Please note that all values here are machine-learned estimates of the indicated method's results, not actual calculations or measurements. Some random noise has been added.

ML-predicted HSE06 | the (Ba_Ti–Si_O) defect complex in anatase titania | binding energy (positive if they attract) (between neutral defects) | 3.3 eV
With the ML-predicted HSE06 functional, the binding energy of the complex for neutral pair from neutral constituents (isolated defects minus complex) for the In(Mg)–Cᵢ pair in MgO works out to 4.4 eV.
For the Mg_Hf–Naᵢ pair in zircon-type hafnium silicate, we find the ML-predicted HSE06 binding energy E_b for neutral defects (positive means attraction) to be 6.73 eV.
In the case of Zn_{i}-Ba_{Mg} in rocksalt MgO, the binding energy (positive if they attract) (between neutral defects) from ML-predicted HSE06 is 1.9 eV.
Going by ML-predicted HSE06, the binding energy of the complex (positive if bound) for neutral defects for the Nb(i)–Hf(i) complex in α-SnO (P4/nmm) should be 0.2 eV.
Next is the C_O–Ge_Y complex in cubic Y2O3, where ML-predicted HSE06 puts the Eb (positive if bound) for neutral defects at 4.8 eV.
